RbMgAlP2 (Immm)
functional: ML-PBEsol
shear modulus: 19.5 GPa

InCr4O8 (F-43m, No. 216)
functional: ML-r2SCAN
shear modulus: 58 GPa

MnCoGe2 (Pmn21, No. 31)
functional: ML-r2SCAN
shear modulus: 69 GPa

Zr3Ti9Al4Au2 (Cmmm)
functional: ML-r2SCAN+rVV10
shear modulus: 60 GPa

Nd15Sc3Bi2O30 (P21, No. 4)
functional: ML-r2SCAN
shear modulus: 53 GPa

MgSc2S4 (magnesium scandium sulfide) (Fd-3m, No. 227)
functional: ML-r2SCAN
shear modulus: 29.8 GPa

HfScV3Pt2Se12 (P-62m, No. 189)
functional: ML-r2SCAN
shear modulus: 24.7 GPa

YAuCu2Sn2 (P-3m1)
functional: ML-r2SCAN
shear modulus: 30.3 GPa

NbFe2C2 (P-1, No. 2)
functional: ML-r2SCAN
shear modulus: 92 GPa

GdV10Ga3Si3B12 (Fmm2)
functional: ML-PBEsol
shear modulus: 153 GPa

InGa7Bi8 (F-43m, No. 216)
functional: ML-r2SCAN+rVV10
shear modulus: 22.6 GPa

Sr11InAsP14 (P21, No. 4)
functional: ML-r2SCAN
shear modulus: 30.6 GPa